formula & symmetry & functional & refractive index \\
\hline
In$_3$Cr$_3$Sc$_4$Nd$_2$O$_{18}$ & No. 15 & ML-HSE06 & 2.07 \\
Li2MnCl4 & P42/mmc & ML-HSE06 & 1.67 \\
NbBO4 & I-4 & ML-r2SCAN & 1.70 \\
Mo$_3$Ca$_5$O$_{14}$ & No. 64 & ML-HSE06 & 1.88 \\
HfLu$_2$O$_4$Se & No. 166 & ML-r2SCAN and HSE06 & 2.23 \\
Sn3SiO8 & I-42m & ML-HSE06, of the electrons alone, at long wavelengths & 1.95 \\
SrMnB$_2$O$_6$ & No. 148 & ML-HSE06 & 1.98 \\
AlSc$_2$La$_3$O$_9$ & No. 14 & ML-r2SCAN & 2.12 \\
YTeI & No. 160 & ML-HSE06+D3, of the electrons alone, at long wavelengths & 2.32 \\
Nb$_3$Ta$_9$La$_4$O$_{36}$ & No. 11 & ML-HSE06 & 2.14 \\
V$_2$Rb$_3$Cl$_9$ & No. 194 & ML-HSE06 & 1.71 \\
KEuSe$_2$O$_8$ & No. 12 & ML-r2SCAN+U and HSE06 & 1.619 \\
Zn4TeSe2S & P-4m2 & ML-r2SCAN and r2SCAN+rVV10 & 2.55 \\
GeOS & P-1 & ML-r2SCAN and r2SCAN+rVV10 & 1.98 \\
HgAg$_2$SiTeS$_3$ & No. 8 & ML-r2SCAN & 2.82 \\
PbCsAsO$_4$ & No. 15 & ML-HSE06 & 1.77 \\
Lu$_2$Ti$_2$SiAg$_2$O$_{10}$ & No. 2 & ML-HSE06 & 2.04 \\
V$_2$TaO$_6$ & No. 1 & ML-HSE06, on the structure from r2SCAN+U, of the electrons alone, at long wavelengths & 2.27 \\
Mg$_2$CdSe$_3$ & No. 9 & ML-r2SCAN and r2SCAN+rVV10 & 2.21 \\
Al$_2$SrO$_4$ & No. 167 & ML-r2SCAN & 1.640 \\
La5Mg5GaSb2N7 & P21/c & ML-HSE06 & 3.07 \\
K2HgSnSe4 & I-42m & ML-r2SCAN & 2.42 \\
LiCuSe & Pmc21 & ML-HSE06 & 2.58 \\
Mg$_3$Fe$_2$Hf$_6$O$_{18}$ & No. 167 & ML-HSE06 & 2.01 \\
La$_3$Mn$_3$TeO$_{14}$C$_2$ & No. 4 & ML-r2SCAN+U and HSE06 & 1.90 \\
Hf$_2$Sr$_3$O$_7$ & No. 63 & ML-PBE0, of the electrons alone, at long wavelengths & 1.91 \\
AgCs$_2$SbBr$_6$ & No. 225 & ML-HSE06 & 2.18 \\
Zr$_3$Ca$_4$Ba$_4$SiO$_{16}$ & No. 11 & ML-HSE06 & 1.91 \\
Ca4Mg4Hg3Te5S6 & P-1 & ML-HSE06+D3, of the electrons alone, at long wavelengths & 2.45 \\
VLi$_3$O$_4$ & No. 15 & ML-r2SCAN & 1.85 \\
Cs2KRbMg2Ge2Te8 & C2 & ML-HSE06 & 2.24 \\
Co2P2O7 & C2/m & ML-PBEsol+U & 1.87 \\